Machine-learning estimates, not calculations

At the surrogate HSE06 level, a Zn_Si substitution next to interstitial O in α-quartz SiO2 [P3221] (remark: shallow levels aren't counted) shows a location of ε(-2/-4) above the valence band edge of 5.66 eV.
According to ML-predicted HSE06, C on S's site next to Ti on Zn's site in zinc-blende ZnS (remark: shallow levels aren't counted) has a transition level for -1/-2 relative to the VBM of 3.34 eV.